Machine-learning estimates, not calculations

| Compound | Method | Remark | Work of separation W$_{sep}$ [J m⁻²] |
|---|---|---|---|
| Zn(0001) on MgTiO3(10−14) (ilmenite structure) | surrogate r²SCAN+rVV10 | this method failed a lab check: a work of adhesion's change between two substrates | 0.56 |
| RbBr (110) [Fm$\bar{3}$m]/Ca$_{3}$PN (110) [Pm$\bar{3}$m] interface | surrogate r²SCAN+rVV10 | - | 0.61 |
| C2/c LaNbO4(010) on Immm RbO(011) | surrogate r²SCAN+rVV10 | - | 0.39 |
| Fm-3m Pd(111) on R-3m NaScO2(0001) | surrogate r²SCAN+rVV10 | this method failed a lab check: work of separation | 0.76 |
| Al(001) on Sr-ended SrHfO3(101) (orthorhombic perovskite structure) | surrogate r²SCAN+rVV10 | this method failed a lab check: a work of adhesion's change between two substrates | 1.08 |
| Im-3m Nb(100) on P4/mmm K2PdCl4(001) | surrogate r²SCAN+rVV10 | this method failed a lab check: work of separation | 2.19 |
| ZrSi$_{2}$ (021) [Cmcm]/V$_{3}$B$_{2}$ (100) [P4/mbm] interface | surrogate r²SCAN+rVV10 | - | 4.1 |
| Hf$_{2}$Ge (112) [I4/mcm]/TbZn (100) [Pm$\bar{3}$m] interface | surrogate r²SCAN+rVV10 | - | 3.08 |